# A fitted model's guesses for materials that may not exist (not simulated directly)

[ML-r²SCAN+rVV10] cobalt sulfarsenide (010) on top of strontium titanate (100) (remark: this method failed a lab check): work of separation W_sep = 0.68 J m⁻²
[ML-r²SCAN+rVV10] tetragonal Cu2TaSe4 [P-42m, no. 111]: heat of formation = -0.50 eV per atom
[ML-r²SCAN+U] monoclinic Ba2Ni2ClF7 [P21/m, no. 11]: effective mass of electrons = 16.4 m_0
[ML-r²SCAN+rVV10] Au(111) on Ti-ended Ti5Si3(10−11) (Mn5Si3 structure) (remark: this method failed a lab check): work of separation W_sep = 3.35 J m⁻²
[an ML model of a learned potential] amorphous silicon aluminum titanium oxide (Al/(Si+Al+Ti) = 0.25, Ti/(Si+Al+Ti) = 0.07): mass per unit volume = 2.32 g/cm^3
[ML-r²SCAN+rVV10] rhombohedral CdPb3Br8 [R-3m, no. 166]: predicted band-gap energy = 2.92 eV
[ML-HSE06+D3] Al3Zn2GaSi2N8 [P-1]: predicted band-gap energy = 4.79 eV
[an ML model of the study of adsorption in HSE06+D4 (starting from r²SCAN's structures)] tetragonal FeB [P4/mmm, no. 123], (100)-oriented surface: S* adsorption energy ΔE_ads (hybrid DFT, HSE06+D4) = -2.22 eV